Machine-learning estimates:

Formula	Space group	Functional	Result
Fe2Co2Ni2InAl	P-4m2	ML-DFT (r2SCAN)	product of resistivity and electron mean free path along the most favourable axis 9.8 ×10⁻¹⁶ Ω m²
CaNi2Ge	Pnma	ML-DFT (r2SCAN)	width of the hyperbolic frequency range 0.000 eV